Rough figures, taken from calculations and perturbed at random

Within approximate HSE06, C on Si's site next to O on C's site in 4H-SiC [P63mc] is found to have a +1/0 transition level relative to the CBM (downward) of 0.66 eV.
Within approximate HSE06, a nearest-neighbor pair of a silicon atom occupying a hafnium site and lutetium substituting for hafnium in monoclinic HfO2 (remark: some electrons of Lu_Hf–Si_Hf(-2) may be the host's own) is found to have an energy gain upon Lu_Hf(-1) + Si_Hf(-1) → Lu_Hf–Si_Hf(-2) of -0.29 eV.